Surrogate-model predictions

crystal & system & functional & result \\
\hline
4H-SiC & 1NN complex of Sb occupying one C site with substitutional Sb on the Si site & ML-estimated HSE06 & charge-neutral pair binding energy -0.38 eV \\
monoclinic HfO2 & +3 state of diffusing Sc interstitials & estimated r2SCAN & hopping barrier for long-range diffusion 2.26 eV \\